Estimated by a model fitted to DFT

compound	space group	system	theory	remark	result
m-hafnium(IV) oxide	-	pair made of substitutional lutetium on the hafnium site and an iron interstitial (Lu_{Hf}–Fe_{i})	surrogate DFT-HSE06	shallow levels aren't counted	(+1/0) thermodynamic transition level above the valence band edge 2.6 eV
tetragonal germanium(IV) oxide	-	pair made of substitutional arsenic on the germanium site and substitutional lanthanum on the germanium site (AsGe–LaGe)	surrogate DFT-HSE06	shallow levels aren't counted	(+2/+1) thermodynamic transition level above the valence band edge 0.13 eV
hafnium zirconate (HfZrO4)	Pc	pair made of substitutional boron on the zirconium site and substitutional silicon on the hafnium site (BZr–SiHf), ordered alloy structure	surrogate DFT-HSE06	shallow levels aren't counted	(-3/-4) thermodynamic transition level above the valence band edge 5.53 eV
4H-carborundum	P63mc	pair made of a carbon self-interstitial and a vanadium interstitial	ML-estimated DFT-HSE06	shallow levels aren't counted	(+1/0) thermodynamic transition level above the valence band edge 2.11 eV
calcium difluoride (CaF2)	Fm-3m	pair made of substitutional carbon on the fluorine site and a vacant calcium site (CF–VCa)	surrogate DFT-HSE06	shallow levels aren't counted	(-1/-2) thermodynamic transition level above the valence band edge 6.2 eV
corundum (aluminum(III) oxide)	-	pair made of substitutional hafnium on the aluminum site and a chlorine interstitial (Hf_{Al}–Cl_{i})	ML-estimated DFT-HSE06	shallow levels aren't counted	(-1/-2) thermodynamic transition level above the valence band edge 7.61 eV
monoclinic zirconium(IV) oxide	P21/c	pair made of a nitrogen interstitial and an oxygen self-interstitial (N_{i}–O_{i})	estimated DFT-HSE06	shallow levels aren't counted	(-1/-3) thermodynamic transition level above the valence band edge 3.14 eV
diamond-cubic germanium	-	pair made of platinum on a lattice site and zinc on a lattice site (PtGe–ZnGe)	estimated DFT-HSE06	shallow levels aren't counted	(-1/-2) thermodynamic transition level above the valence band edge 0.55 eV
diamond cubic elemental silicon	Fd-3m	pair made of palladium on a lattice site and an iron interstitial (Pd_{Si}–Fe_{i})	surrogate DFT-HSE06	shallow levels aren't counted	(+1/0) thermodynamic transition level above the valence band edge 0.46 eV
h-BN	P63/mmc	La on B's site next to interstitial Ni	ML-estimated DFT-HSE06	shallow levels aren't counted	acceptor ionization energy (0/-1) 4.82 eV
low quartz (silicon(IV) oxide)	-	pair made of a chromium interstitial and an oxygen self-interstitial (Cr_{i}–O_{i})	surrogate DFT-HSE06	shallow levels aren't counted	(-1/-2) thermodynamic transition level above the valence band edge 7.42 eV
zinc blende SiGe	-	pair made of substitutional nickel on the silicon site and a nitrogen interstitial (Ni_{Si}–N_{i}), ordered alloy structure	ML-estimated DFT-HSE06	shallow levels aren't counted	acceptor ionization energy (0/-1) 0.39 eV
alpha-SnO	P4/nmm	Ge on Sn's site next to interstitial vanadium (V, which isn't a vacancy)	surrogate DFT-HSE06	shallow levels aren't counted	(+2/+1) thermodynamic transition level above the valence band edge 0.54 eV
monoclinic gallium sesquioxide	-	pair made of substitutional copper on the gallium site and a lithium interstitial (Cu_{Ga}–Li_{i})	ML-DFT-HSE06	shallow levels aren't counted	(+1/0) thermodynamic transition level above the valence band edge 1.24 eV
Si2N2O	Cmc21	Nb on Si's site next to Sr on Si's site	ML-predicted DFT-HSE06	shallow levels aren't counted	(-2/-3) thermodynamic transition level above the valence band edge 5.59 eV
wurtzite aluminium nitride	-	pair made of substitutional tin on the aluminum site and substitutional tellurium on the nitrogen site (SnAl–TeN)	surrogate DFT-HSE06	shallow levels aren't counted	(+2/0) thermodynamic transition level above the valence band edge 3.56 eV